Estimated by a model fitted to DFT

Q: What does surrogate r2SCAN give for the interstitial Hf atom carrying total charge +1 in WS2 (bulk 2H)?
A: The energy barrier for diffusion (excluding formation) is 1.62 eV.

Q: What does surrogate HSE06 give for Se interstitial, q = +6 in monoclinic ZrO2?
A: The long-range migration barrier is 2.6 eV.

Q: What does estimated HSE06 give for As substituting O and migrating via a O vacancy, q = +1 in TiO2 in P42/mnm (rutile)?
A: The rate-limiting migration barrier is 1.91 eV.

Q: What does estimated r2SCAN give for Ti(i)^+1 in CdTe in F-43m (zinc-blende)?
A: The migration enthalpy is 1.03 eV.

Task: estimate the estimated r2SCAN result for interstitial Zn atoms carrying total charge 0 in Si3N4 (β-phase).
Answer: migration barrier 0.09 eV

Q: What does ML-estimated HSE06 give for the -1 state of N(i) in Sc2O3 in Ia-3 (bixbyite)?
A: The diffusion barrier is 1.67 eV.

Q: What does surrogate r2SCAN give for the -2 state of Mn_Zn with a neighbouring V_Zn in ZnO (wurtzite)?
A: The diffusion barrier is 1.1 eV.

Task: estimate the ML-HSE06 result for vacancy-mediated Sr diffusion in GeO2 in P42/mnm (rutile, on Ge's site, paired with a vacancy of Ge, charge -6).
Answer: diffusion barrier 2.59 eV

Task: estimate the ML-predicted r2SCAN result for phosphorus migration by the interstitial mechanism in MoS2 in P63/mmc (bulk 2H, charge +1).
Answer: migration enthalpy 0.86 eV

Task: estimate the ML-r2SCAN result for Bi on interstitial sites in charge state +3 in BN (zinc-blende).
Answer: rate-limiting migration barrier 3.7 eV

Q: What does ML-predicted r2SCAN give for the As interstitial in the +5 charge state in rhombohedral YOF?
A: The migration energy is 2.4 eV.

Task: estimate the ML-estimated r2SCAN result for Si-site Y with an adjacent Si vacancy in CoSi2 (fluorite-type).
Answer: migration barrier 2.32 eV

Q: What does ML-estimated r2SCAN give for vacancy-mediated Ge_Ca (V_Ca partner) in the 0 charge state in fluorite CaF2?
A: The migration barrier is 2.02 eV.

Q: What does ML-estimated r2SCAN give for interstitial P diffusion in SiC in F-43m (3C, charge -1)?
A: The energy barrier for diffusion (excluding formation) is 1.54 eV.

Q: What does estimated r2SCAN give for vacancy-mediated Ag diffusion in Al2O3 in C2/m (θ-phase, on Al's site, paired with a vacancy of Al, charge -5)?
A: The kinetic barrier to long-range diffusion is 2.32 eV.

Q: What does ML-r2SCAN give for Ta_i^+5 in cuprite Cu2O?
A: The migration energy is 1.27 eV.

Task: estimate the estimated r2SCAN result for vanadium migration by the interstitial mechanism in HfO2 in P21/c (monoclinic, charge +5).
Answer: migration barrier 2.14 eV

Task: estimate the estimated r2SCAN result for As in interstitial configuration, q = 0 in ZnSe (zinc-blende).
Answer: migration barrier 0.52 eV

Q: What does estimated HSE06 give for interstitial Cr diffusion in In2O3 in Ia-3 (bixbyite, charge +2)?
A: The migration barrier is 1.16 eV.

Task: estimate the surrogate HSE06 result for the Ag_C–V_C complex carrying total charge +1 in C (diamond-cubic).
Answer: diffusion barrier 8.69 eV

Q: What does ML-estimated HSE06 give for diffusing Lu interstitials in charge state +3 in Y3Al5O12 in Ia-3d (garnet)?
A: The hopping barrier for long-range diffusion is 1.45 eV.

Task: estimate the ML-r²SCAN result for vanadium diffusing interstitially in zinc-blende aluminum arsenide (q = 0).
Answer: migration barrier 1.5 eV

Task: estimate the ML-r2SCAN result for Cr on interstitial sites carrying total charge 0 in rhombohedral LaAlO3.
Answer: activation energy for migration 1.5 eV

Task: estimate the ML-estimated r2SCAN result for Co on interstitial sites with charge +3 in In0.5Ga0.5As, with In and Ga in alternate (001) planes (the real alloy is mostly random).
Answer: activation energy for migration 0.81 eV

Q: What does estimated r2SCAN give for O-site F with an adjacent O vacancy, q = +3 in wurtzite BeO?
A: The migration barrier is 1.91 eV.

Task: estimate the ML-predicted r2SCAN result for interstitially diffusing Be with charge +2 in litharge-type SnO.
Answer: kinetic barrier to long-range diffusion 0.75 eV

Task: estimate the surrogate HSE06 result for diffusing Co interstitials in charge state 0 in GaAs (zinc-blende).
Answer: energy barrier for diffusion (excluding formation) 0.3 eV

Task: estimate the ML-r2SCAN result for B-site Zr with an adjacent B vacancy [-4] in zinc-blende BAs.
Answer: kinetic barrier to long-range diffusion 3.69 eV

Task: estimate the ML-estimated HSE06 result for nitrogen hopping via vacancies in Si in Fd-3m (diamond-cubic, on Si's site, paired with a vacancy of Si, charge +1).
Answer: migration energy 2.93 eV

Q: What does ML-predicted r2SCAN give for sulfur hopping via vacancies in ZrSiO4 in I41/amd (zircon-type, on O's site, paired with a vacancy of O, charge -2)?
A: The migration barrier is 4.23 eV.

Task: estimate the ML-predicted HSE06 result for the -4 state of the Ag_La-V_La pair in La2O3 (hexagonal).
Answer: rate-limiting migration barrier 1.46 eV

Task: estimate the surrogate r2SCAN result for the interstitial Ca atom [+2] in InGaZnO4 in P2/m (ordered crystalline).
Answer: migration enthalpy 1.16 eV